Machine-learning estimates, not calculations

| compound | symmetry | case | theory | remark | result |
|---|---|---|---|---|---|
| 4H-SiC | P6₃mc | nickel–niobium complex (Ni_Si–Nb_C) | estimated DFT-HSE06 | shallow levels aren't counted | (-1/0) level relative to the valence band maximum 1.79 eV |
| 2H-AlN | - | hydrogen–beryllium complex (Hᵢ–Beᵢ) | estimated DFT-HSE06 | shallow levels aren't counted | (+1/+3) level relative to the valence band maximum 1.67 eV |
| monoclinic ordered Hf₀.₅Zr₀.₅O₂ | Pc | vacancy–aluminum complex (V_Hf–Al_Zr), ordered alloy structure | ML-predicted DFT-HSE06 | shallow levels aren't counted | (-1/0) level relative to the valence band maximum 1.21 eV |
| α-quartz SiO₂ | - | lithium–beryllium complex (Li_Si–Be_Si) | surrogate DFT-HSE06 | shallow levels aren't counted | (-3/-2) level relative to the valence band maximum 4.74 eV |